Estimates for ideal, clean interfaces

| compound | theory | remark | work of separation [J m-2] |
|---|---|---|---|
| Pm-3m ThRh3(100) on Cmmm Nb5B6(010) | ML-predicted r2SCAN+rVV10 | - | 5.86 |
| hexagonal Co(0001) on a cubic Pd₁₃Te₃(100) substrate | ML-predicted r2SCAN+rVV10 | - | 3.05 |
| hexagonal WN(0001) on a cubic Ge(111) substrate | ML-predicted r2SCAN+rVV10 | this method failed a lab check: work of separation | 3.23 |
| P213 CoSi(110) on P3121 Te(10-10) | ML-predicted r2SCAN+rVV10 | this method failed a lab check: work of separation | 1.22 |
| orthorhombic CuSbS₂(001) on a cubic BP(100) substrate | ML-predicted r2SCAN+rVV10 | - | 1.57 |
| AlB2-type YbSi₂(101̄1) on a cubic TbHg(100) substrate | ML-predicted r2SCAN+rVV10 | - | 2.3 |
| cubic Ag₂O(100) on a tetragonal PdS(001) substrate | ML-predicted r2SCAN+rVV10 | - | 1.93 |
| α-Ti₃SiC₂(0001) on a cubic Rb₂Se(110) substrate | ML-predicted r2SCAN+rVV10 | this method failed a lab check: work of separation | 1.09 |